Typical ML-estimated volume per atom of UBO: 12.5 Å³